To the reader: each result here is what a machine-learned model estimates the named functional would give, not a calculation or measurement. Some random noise has been added.

The interstitial trapping energy (energy before capture minus energy after, neutral charge states throughout) that ML-HSE06 assigns to Ge containing the C_i defect attached to a single Al4V defect is 5.8 eV.
Question: For an extra Ta atom between lattice sites adjacent to Pd at a site normally held by Si in SiGe, what is the complex binding energy (sum of the two neutral formation energies minus that of the neutral pair) in ML-HSE06? Answer: 2.1 eV.
When the dopant-decorated vacancy N2SeV in silicon (remark: all defects neutral) is treated with ML-HSE06, the total cluster binding energy is 7.9 eV.
What does ML-HSE06 give for the binding energy (cost of moving the two defects far apart, all species neutral) of the 1NN complex of one Zn atom in an interstitial position with the Pt interstitial in silicon? 1.02 eV.
Next is a complex of one In atom in place of a host Si atom and substitutional vanadium at nearest-neighbour separation in silicon (remark: all defects neutral), where ML-HSE06 puts the binding energy at 1.3 eV.
The total association energy (energy released when the vacancy and all dopants come together, all species neutral) for a cluster of one Zn and one Se substituted next to a vacancy in germanium, according to ML-HSE06, is 3.0 eV.
